Estimates, from a fitted model

# ML-estimated band gap [eV]; ML-estimated bulk modulus [gigapascals]; ML-estimated atomic volume [Å³ per atom]; ML-estimated highest phonon frequency [cm-1]; ML-estimated fusion temperature [K]
Cs2Pt(BrO3)6: 2.73 19.4 16.9 850 588
Sm3MoCl3O6: 3.10 101 15.3 770 1582
Y3NdSe6: 1.58 66 26 230 1800
AgGa0.18In0.82Te2 (I-42d): 1.04 36.4 32 190 997
Y3InS6: 2.25 75 23 360 1660
Ca2MnSeO6 (I4/m): 2.28 116 12.0 790 1528
AgZnAsO4: 3.03 63 14.3 870 1068
Eu2Be4Ge2O11: 3.61 150 10.6 1000 1766
Ag3As0.21Sb0.79S3: 1.95 28.3 22 350 758
K2Ga3CuS6: 2.44 40.1 23 410 1133
VGa6Cu3AgTe19: 0.59 29.5 30 260 868
Ni1.26Mg0.74GeO4: 4.00 170 10.1 790 1950
ZrMo1.9Re0.1O8: 2.45 58 16.4 990 1514
EuIr4In2Ge3.92Si0.08: 0.24 144 18.7 340 1624
Tl5AgSn2As4Se13: 1.11 24.9 27 260 710
La3InSn0.085Ge0.415S7: 2.51 59 24 400 1550
Si0.9Ge0.1O2 (P3221): 8.11 41.7 12.5 1200 1387
Ga0.95Al1.05Te3 (P61): 1.43 30.7 31 360 1074
Sr2LaVO6: 3.23 86 15.6 830 1876
GeS0.85O0.15: 1.66 32.8 21 520 844
CsCa0.98Tm0.02Cl1.82Br1.18: 7.25 21.3 34 260 1084
CuAl0.4B0.6O2: 3.15 165 9.7 1100 1415
SrTbCuSe4: 1.30 50 24 220 1303
Hf0.92Zr0.08O2 (P42/mnm): 5.67 207 11.8 790 2878
NaYbTe2: 1.47 35.6 31 150 1370
NdYO3: 5.39 149 14.7 610 2451
Ga0.79In0.21CrKS3.5: 1.77 37.8 23 420 1244
CsCdI3: 3.25 13.7 42 150 709
Tl2WSe4: 1.37 18.6 29 310 801
Li0.98Na0.02SH: 4.69 14.8 15.7 2500 643
Eu3Ga0.2B1.8O6: 2.34 93 13.7 1100 1631
AgIn2CsSe4: 1.58 23.9 31 240 1060